(010) Tl₂ZnB₂O₅ surface [P1̄]
functional: ML-r2SCAN+U
estimated E_g,surf: 3.06 eV

(112̄0) KAgGeF₆ surface [P312]
functional: ML-r2SCAN meta-GGA
estimated E_g,surf: 3.26 eV

(112̄1) SrMn₂As₂ surface [P3̄m1]
functional: ML-r2SCAN meta-GGA
estimated E_g,surf: 0.64 eV

MgZn3GaBiO7 [P-1], (111) surface
functional: ML-r2SCAN meta-GGA
estimated E_g,surf: 2.31 eV

Gd2Te3 [Imm2], (110) surface
functional: ML-r2SCAN+rVV10
estimated E_g,surf: 0.68 eV

(312) BaLa₂FeSe₅ surface [I4/mcm]
functional: ML-r2SCAN meta-GGA
estimated E_g,surf: 0.26 eV

(0001) CaHfN₂ surface [R3̄m]
functional: ML-r2SCAN meta-GGA
estimated E_g,surf: 0.37 eV

(021) BeP₂O₆ surface [C222₁]
functional: ML-r2SCAN meta-GGA
estimated E_g,surf: 4.42 eV

Ba3As4 [Fdd2], (100) surface
functional: ML-r2SCAN+rVV10
estimated E_g,surf: 0.34 eV

(001) ZnHf₂O₅ surface [Cmcm]
functional: ML-r2SCAN meta-GGA
estimated E_g,surf: 3.94 eV

(001) Ba₂CaGeSe₄ surface [P2/m]
functional: ML-r2SCAN+rVV10
estimated E_g,surf: 1.93 eV

(0001) Gd₂OSe₂ surface [P3̄m1]
functional: ML-r2SCAN+rVV10
estimated E_g,surf: 1.96 eV